HfRu/Ge(111) interface
functional: ML-DFT (r2SCAN)
γ_int: 1.02 J/m2

Ni2Si/4H-SiC(0001) interface
functional: ML-DFT (r2SCAN)
γ_int: 1.93 J/m2

ZrB12/ZnO(10-10) interface
functional: ML-DFT (r2SCAN)
γ_int: 0.41 J/m2

VSn2/GaN(000-1) interface
functional: ML-DFT (r2SCAN)
γ_int: 1.26 J/m2

Pt3Zn/AlGaAs2(110) interface
functional: ML-DFT (r2SCAN)
γ_int: -0.06 J/m2

HfIr3/4H-SiC(0001) interface
functional: ML-DFT (r2SCAN)
γ_int: 1.32 J/m2

Fe2As/ZnO(0001) interface
functional: ML-DFT (r2SCAN)
γ_int: 1.66 J/m2

CoSn2/α-Ga2O3(0001) interface
functional: ML-DFT (r2SCAN)
γ_int: 0.94 J/m2

Ti2N/AlGaAs2(110) interface
functional: ML-DFT (r2SCAN)
γ_int: 1.13 J/m2

TiNi2Ga/F-terminated diamond(111) interface
functional: ML-DFT (r2SCAN)
γ_int: -4.01 J/m2

ScCu2Ga/Ga2AsSb(001) interface
functional: ML-DFT (r2SCAN)
γ_int: 0.16 J/m2

ZrW2/GaP(001) interface
functional: ML-DFT (r2SCAN)
γ_int: -0.05 J/m2

HfGa3/H-terminated diamond(001) interface
functional: ML-DFT (r2SCAN)
γ_int: 1.41 J/m2

Hf5Si3/Si(111) interface, with interfacial C
functional: ML-DFT (r2SCAN)
γ_int: 0.92 J/m2

ZrIr3/Si(001) interface, with interfacial Zr
functional: ML-DFT (r2SCAN)
γ_int: -0.51 J/m2

TaGe2/Ga2AsP(110) interface
functional: ML-DFT (r2SCAN)
γ_int: 1.12 J/m2

PdCoO2/3C-SiC(001) interface
functional: ML-DFT (r2SCAN)
γ_int: -2.79 J/m2

Hf2Ga/AlGaAs2(110) interface
functional: ML-DFT (r2SCAN)
γ_int: 0.49 J/m2

Lu5Si3/GaN(0001) interface
functional: ML-DFT (r2SCAN)
γ_int: -0.45 J/m2

YB2/InGaP2(001) interface
functional: ML-DFT (r2SCAN)
γ_int: -0.07 J/m2

Pt3Sn/SiGe(110) interface
functional: ML-DFT (r2SCAN)
γ_int: -0.92 J/m2

PdTe2 on ZnO(000-1)
functional: ML-DFT (r2SCAN)
γ_int: 1.10 J/m2

CoIn3/β-Ga2O3(100) interface
functional: ML-DFT (r2SCAN)
γ_int: 0.97 J/m2

MgAg/Ga2AsP(001) interface
functional: ML-DFT (r2SCAN)
γ_int: 0.52 J/m2

Cu2Sb on AlP(001)
functional: ML-DFT (r2SCAN)
γ_int: 0.85 J/m2

ReB2/Si(111) interface, with interfacial Ge
functional: ML-DFT (r2SCAN)
γ_int: 2.07 J/m2

MgIr2 on Ga2AsP(110)
functional: ML-DFT (r2SCAN)
γ_int: 0.53 J/m2

PtGe2 on GaN(0001)
functional: ML-DFT (r2SCAN)
γ_int: 1.37 J/m2

IrSn2/GaP(001) interface
functional: ML-DFT (r2SCAN)
γ_int: 1.03 J/m2

HfC/GaP(110) interface
functional: ML-DFT (r2SCAN)
γ_int: 0.72 J/m2

Hf5Si3/Si(001) interface, with interfacial Sb
functional: ML-DFT (r2SCAN)
γ_int: 1.08 J/m2

Ni2Ge on CdSe(10-10)
functional: ML-DFT (r2SCAN)
γ_int: 1.12 J/m2